Values estimated by a neural network for real and hypothetical materials (not first-principles results)

[ML-r2SCAN+rVV10 with HSE06 band edges] Fm-3m Pt(100) on P63/mmc InSe(0001) (remark: this method failed a lab check): n-type Schottky barrier = 0.2 eV
[ML-r2SCAN+rVV10] amorphous Zn39In30Ti18Ga13 oxide (remark: a learned potential made the glass): formation energy per atom = -2.1 eV atom⁻¹
[ML-GGA-PBEsol] BaSr2ZrSbAs4 (Cmc21): ρ(300 K) = 91 μΩ-cm
[ML-r2SCAN+rVV10] Bi2Sb2TeSe5O2 (Cm, no. 8): shear modulus G = 17 GPa
[ML-HSE] melt-quenched amorphous Ge32Se68 (at.%) (remark: a learned potential made the glass): estimated Eg excluding tail states = 2.3 eV
[ML-r²SCAN] Ba(NH3)(BH4)2 (Pnma, no. 62): me* = 1.2 m₀
[ML-r²SCAN] a-Zr77Ni23 (at.%) (remark: a learned potential made the glass): mass density (ρ) = 6.9 g/cm^3
[ML-r2SCAN+rVV10 with HSE06 band edges] monolayer Sb2Te3 on NbSe2 (remark: this method failed a lab check): n-type Schottky barrier = 0.6 eV
[ML-r²SCAN] Zn3Si2Ni2S5 (P21, no. 4): r2SCAN high-frequency relative permittivity = 12
[ML-r2SCAN+rVV10] RbY2Al2InS9 (P-1, no. 2), temperature: 300 K: isotopically pure κph = 1.1 W/m·K
[ML-HSE06 with spin–orbit coupling] AlP/GaAs0.0625Sb0.9375 heterojunction, (110) orientation, at the in-plane lattice constant of InAs (remark: this method failed a lab check): valence-band offset (AlP minus GaAs0.0625Sb0.9375) = -1.1 eV
[ML-r2SCAN+rVV10] Na2CeAg2Se4 (C2/m, no. 12): hole effective mass mp* = 1.2 m₀
[ML-r2SCAN+rVV10] amorphous Sb4S65Te31 (remark: a learned potential made the glass): modulus of elasticity = 15 GPa
[ML-r2SCAN with HSE06 band edges] film of AuGa on AlAs(110) (remark: this method failed a lab check): n-type Schottky barrier = 1.1 eV
[ML-GGA-PBEsol] Ti6InAs (Pm-3, no. 200): ΔEf = -0.4 eV atom⁻¹
[ML-r²SCAN] Pb in Ag at 800 K: ΔG_seg (bulk → GB) = -0.3 eV
[ML-r2SCAN with HSE06 band edges] HgBeSe2 (I-42d, no. 122), Co_Hg center, at the chemical potential limit most favorable to the defect (remark: further charges may be stable): midgap formation energy = 0.2 eV
[ML-r2SCAN+rVV10] amorphous Si23As33Se21S23 (remark: a learned potential made the glass): mass density (ρ) = 3.2 g/cm^3
[ML-r²SCAN] melt-quenched amorphous Ni62N38 (at.%) (remark: a learned potential made the glass; the modulus is about 15% above a fully relaxed glass's): modulus of elasticity = 107 GPa
[ML-r²SCAN] largely disordered CuHf on amorphous ZrO2 (remark: a learned potential made the glass; this method failed a lab check): eWF = 3.6 eV
[ML-r2SCAN+rVV10] melt-quenched amorphous Sn17Ge5As18Te60 (at.%) (remark: a learned potential made the glass): formation energy per atom = 0.0 eV atom⁻¹
[ML-r²SCAN] Ba6RhN (C2/m), neutral N vacancy, N-rich: defect formation energy = 1.9 eV
[ML-HSE] InSbS3 (Pnma, no. 62), Cr_In center (remark: further charges may be stable): acceptor level (0/-1) above Ev = 1.6 eV
[ML-r2SCAN+rVV10] MnNb2Se6 (C2/m, no. 12), (20-1) slab: work function = 5.3 eV
[ML-r2SCAN+rVV10] BiSI (C2/m), (201) surface: surface energy γ = 0.2 J/m2
[ML-r2SCAN+rVV10] RbMgAlP2 (P-1, no. 2), temperature: 300 K: isotopically pure κph = 3 W/m·K
[ML-r2SCAN+rVV10 with HSE06 band edges] cubic RbF(100) contacted by orthorhombic Pt3Ge2(100) (remark: this method failed a lab check): n-type Schottky barrier = 2.9 eV
[ML-r²SCAN] Tl2Zn3Se4 (R3m, no. 160): r2SCAN high-frequency relative permittivity = 8
[ML-r²SCAN] Te(SH)2 (Fdd2, no. 43), (010) slab: IP = 5.7 eV
[ML-r²SCAN] Th3W4N12 (Im-3, no. 204), (100) slab: surface energy γ = 1.6 J/m2
[ML-r2SCAN+rVV10] SrO(001) (rock salt type)–TiN(001) interface (remark: this method failed a lab check): interfacial cleavage energy = 0.7 J/m2
[ML-r2SCAN+rVV10] tetragonal CdZnTe2(100) [zincblende (110)]/NaC(101) (Immm) stack (remark: this method failed a lab check): work of separation (WoS) = 0.3 J/m2